compound; method; remark; threshold shift [V]
amorphous SiO₂/HfO₂ stack with an oxide layer whose cations are 75% germanium and 25% boron; ML-r²SCAN; "a learned potential made the glass; this method failed a lab check; the HfO2 is largely crystalline"; -0.11
amorphous SiO₂/HfO₂ stack with an oxide layer whose cations are 75% aluminum and 25% strontium; ML-r²SCAN; "a learned potential made the glass; this method failed a lab check; the HfO2 is largely crystalline"; -0.29
amorphous SiO₂/HfO₂ stack with an oxide layer whose cations are 50% barium and 50% gadolinium; ML-r²SCAN; "a learned potential made the glass; this method failed a lab check; the HfO2 is largely crystalline"; -0.97
amorphous SiO₂/HfO₂ stack with an oxide layer whose cations are 75% actinium and 25% zirconium; ML-r²SCAN; "a learned potential made the glass; this method failed a lab check; the HfO2 is largely crystalline"; -0.51
amorphous SiO2/HfO2 with an oxide layer of 50% Nb and 50% Zr; ML-r²SCAN; "a learned potential made the glass; this method failed a lab check; the HfO2 is largely crystalline"; -0.11
a-SiO₂/a-HfO₂ interface with La–Lu oxide interlayer (cation ratio 50:50, total cation dose 10.9×10¹⁴ cm⁻²); ML-r²SCAN; "a learned potential made the glass; this method failed a lab check; the HfO2 is largely crystalline"; -0.45
amorphous SiO₂/HfO₂ stack with an oxide layer whose cations are 75% tantalum and 25% promethium; ML-r²SCAN; "a learned potential made the glass; this method failed a lab check; the HfO2 is largely crystalline"; -0.21
amorphous SiO2/HfO2 with an oxide layer of 50% Ce and 50% Gd; ML-r²SCAN; "a learned potential made the glass; this method failed a lab check; the HfO2 is largely crystalline"; -0.47
amorphous SiO₂/HfO₂ stack with an oxide layer whose cations are 75% thulium and 25% scandium; ML-r²SCAN; "a learned potential made the glass; this method failed a lab check; the HfO2 is largely crystalline"; -0.23
amorphous SiO₂/HfO₂ with a dipole layer of Pa oxide (3.6×10¹⁴ cations/cm²); ML-r²SCAN; "a learned potential made the glass; this method failed a lab check; the HfO2 is largely crystalline"; -0.21
amorphous SiO₂/HfO₂ stack with an oxide layer whose cations are 75% ytterbium and 25% magnesium; ML-r²SCAN; "a learned potential made the glass; this method failed a lab check; the HfO2 is largely crystalline"; -0.29
amorphous SiO₂/HfO₂ stack with an oxide layer whose cations are 75% promethium and 25% thorium; ML-r²SCAN; "a learned potential made the glass; this method failed a lab check; the HfO2 is largely crystalline"; -0.50
amorphous SiO₂/HfO₂ stack with an oxide layer whose cations are 75% neodymium and 25% uranium; ML-r²SCAN; "a learned potential made the glass; this method failed a lab check; the HfO2 is largely crystalline"; -0.38
amorphous SiO2/HfO2 with an oxide layer of 75% Tl and 25% Nb; ML-r²SCAN; "a learned potential made the glass; this method failed a lab check; the HfO2 is largely crystalline"; -0.98
amorphous SiO₂/HfO₂ stack with an oxide layer whose cations are 75% sodium and 25% aluminum; ML-r²SCAN; "a learned potential made the glass; this method failed a lab check; the HfO2 is largely crystalline"; -1.21
amorphous SiO₂/HfO₂ stack with an oxide layer whose cations are 75% dysprosium and 25% technetium; ML-r²SCAN; "a learned potential made the glass; this method failed a lab check; the HfO2 is largely crystalline"; -0.33